Task: estimate the ML-r2SCAN+rVV10 with HSE06 band edges result for a film of cubic Ag(111) on cubic ZnAl2S4(111) (remark: this method failed a lab check).
Answer: Schottky barrier height for electrons 1.61 eV

Q: What does ML-r2SCAN+rVV10 with HSE06 band edges give for a film of hexagonal Pt2B(10-10) on monoclinic HfSe3(001) (remark: this method failed a lab check)?
A: The Schottky barrier height for electrons is 0.22 eV.

Task: estimate the ML-r2SCAN+rVV10 with HSE06 band edges result for a film of cubic NiAl(110) on monoclinic Li3TaO4(001) (remark: this method failed a lab check).
Answer: Schottky barrier height for electrons 2.02 eV

Task: estimate the ML-r2SCAN+rVV10 with HSE06 band edges result for a film of cubic Pb(110) on trigonal SiO2(01-11), coincidence cell 4 (remark: this method failed a lab check).
Answer: Schottky barrier height for electrons 3.53 eV

Task: estimate the ML-r2SCAN+rVV10 with HSE06 band edges result for a film of cubic LiGa(110) on cubic LiI(110), coincidence cell 3 (remark: this method failed a lab check).
Answer: Schottky barrier height for electrons 2.04 eV

Q: What does ML-r2SCAN+rVV10 with HSE06 band edges give for Cmcm ScSi(111) on Pnma LaAsTe(101) (remark: this method failed a lab check)?
A: The Schottky barrier height for electrons is 0.09 eV.

Q: What does ML-r2SCAN+rVV10 with HSE06 band edges give for a film of cubic Fe(110) on monoclinic Ag2ZnSiS4(010) (remark: this method failed a lab check)?
A: The Schottky barrier height for electrons is 1.07 eV.

Task: estimate the ML-r2SCAN+rVV10 with HSE06 band edges result for a film of cubic Pt(110) on cubic AlSb(111)B, coincidence cell 3 (remark: this method failed a lab check).
Answer: Schottky barrier height for electrons 1.14 eV

Q: What does ML-r2SCAN+rVV10 with HSE06 band edges give for a film of TiSi2(021) (Cmcm) on cubic MnSe(100) (remark: this method failed a lab check)?
A: The Schottky barrier height for electrons is 1.49 eV.

Task: estimate the ML-r2SCAN+rVV10 with HSE06 band edges result for a film of cubic HfB12(110) on HfO2(110) (Pca2_1), coincidence cell 3 (remark: this method failed a lab check).
Answer: Schottky barrier height for electrons 1.97 eV

Q: What does ML-r2SCAN+rVV10 with HSE06 band edges give for a film of tetragonal Mn2Au(001) on rhombohedral AgScO2(01-12) (remark: this method failed a lab check)?
A: The Schottky barrier height for electrons is 0.99 eV.

Q: What does ML-r2SCAN+rVV10 with HSE06 band edges give for P6/mmm NdGa2(0001) on P21/c Sr2B2O5(001) (remark: this method failed a lab check; 4f levels left out)?
A: The Schottky barrier height for electrons is 0.96 eV.

Q: What does ML-r2SCAN+rVV10 with HSE06 band edges give for a film of cubic TiRu(110) on orthorhombic TaVO5(100) (remark: this method failed a lab check)?
A: The Schottky barrier height for electrons is 0.07 eV.

Q: What does ML-r2SCAN+rVV10 with HSE06 band edges give for a film of hexagonal TaB2(0001) on rhombohedral LiNbO3(11-20) (remark: this method failed a lab check)?
A: The Schottky barrier height for electrons is 0.72 eV.

Q: What does ML-r2SCAN+rVV10 with HSE06 band edges give for a film of hexagonal Be(0001) on rhombohedral Ga2O3(01-12), coincidence cell 2 (remark: this method failed a lab check)?
A: The Schottky barrier height for electrons is 0.42 eV.

Q: What does ML-r2SCAN+rVV10 with HSE06 band edges give for a film of orthorhombic WTe2(001) on hexagonal CaIn2P2(0001) (remark: this method failed a lab check)?
A: The Schottky barrier height for electrons is 1.08 eV.

Q: What does ML-r2SCAN+rVV10 with HSE06 band edges give for a film of hexagonal Sr(0001) on tetragonal Ba2SnO4(001) (remark: this method failed a lab check)?
A: The Schottky barrier height for electrons is 0.29 eV.

Task: estimate the ML-r2SCAN+rVV10 with HSE06 band edges result for a film of hexagonal Nd(0001) on orthorhombic AlInN2(010) [wurtzite (10-10)] (remark: this method failed a lab check; 4f levels left out).
Answer: Schottky barrier height for electrons 0.51 eV

Q: What does ML-r2SCAN+rVV10 with HSE06 band edges give for a film of cubic Au(100) on orthorhombic OsP2(101) (remark: this method failed a lab check)?
A: The Schottky barrier height for electrons is 0.77 eV.

Q: What does ML-r2SCAN+rVV10 with HSE06 band edges give for a film of cubic Nb3Sn(110) on orthorhombic AlGaN2(010) [wurtzite (10-10)] (remark: this method failed a lab check)?
A: The Schottky barrier height for electrons is 1.79 eV.

Q: What does ML-r2SCAN+rVV10 with HSE06 band edges give for Fm-3m Pt(110) on P-3m1 Sm2O2S(01-11) (remark: this method failed a lab check; 4f levels left out)?
A: The Schottky barrier height for electrons is 1.98 eV.

Q: What does ML-r2SCAN+rVV10 with HSE06 band edges give for a film of cubic Fe3Si(110) on orthorhombic TiP2S6(110) (remark: this method failed a lab check)?
A: The Schottky barrier height for electrons is 0.64 eV.

Q: What does ML-r2SCAN+rVV10 with HSE06 band edges give for Pm-3m SmRh(110) on Fm-3m Rb2S(111) (remark: this method failed a lab check; 4f levels left out)?
A: The Schottky barrier height for electrons is 0.04 eV.

Task: estimate the ML-r2SCAN+rVV10 with HSE06 band edges result for Fm-3m Pd(111) on Pbam Bi2Al4O9(100) (remark: this method failed a lab check).
Answer: Schottky barrier height for electrons 2.17 eV